Surrogate-model predictions

We ran ML-HSE on the Na_i-Al_Ga complex in beta-gallium oxide and found that its pairing energy for Al_Ga× + Na_i• ⇌ (Al_Ga-Na_i)• (> 0 is attractive) is 0.03 eV. When the Va_Hf-Br_O complex in m-hafnium oxide is calculated with ML-estimated HSE, the pairing energy for Fermi energy at the conduction band edge (> 0 is attractive) is 2.39 eV.